Please note that all values here are machine-learned estimates of the indicated method's results, not actual calculations or measurements. Some random noise has been added.

Result for the Ge–C complex (GeSi–CN) in β-trisilicon tetranitride (P6_3/m), estimated HSE level, binding energy (positive if they attract) (between neutral defects): 0.66 eV.
Estimated HSE puts the binding energy E_b (neutral pair from neutral constituents, energy cost of separating the pair) for a W–Pt defect pair (W_Si–Pt_Ge) in zinc-blende Si0.5Ge0.5 (F-43m, alloy with ordered site occupancy) at about 0.7 eV.
If estimated HSE is used for Sr on Si's site next to interstitial Pt in zinc-blende SiGe (F-43m, an ordered alloy), the resulting binding energy (positive if they attract) (between neutral defects) is 2.25 eV.
For the segregation energy per atom (most stable interface position minus a position inside the semiconductor) for an interface between GdSi and SiGe (100) containing a single sulfur atom replacing Si (remark: an idealized interface), the estimated r²SCAN value is -6.5 eV.
Method: estimated r2SCAN+rVV10; property: relaxed work of separation (impurity left on the energetically preferred surface); structure: a film of Mg (0001) on rock salt-structured MgO (001) with an amount of zirconium equivalent to 0.89 ML at the interface (remark: this method failed a lab check: a work of adhesion's change between two substrates); value: 1.5 J m⁻².
For the solute segregation energy (energy with the dopant at its preferred interface site less that with it in the semiconductor) of a single chromium interstitial at the interface between ZrVSi (relaxed from COD 9008332) and Si (100) (remark: an idealized interface), estimated r²SCAN yields -2.53 eV.
